According to ML-DFT-r2SCAN, the InGaP$_2$ (110)/Ta$_2$Si interface has an interface energy of 1.15 J m⁻². According to ML-DFT-r2SCAN, TiB2 on Si(001), with segregated Y has an interface energy of 1.74 J m⁻².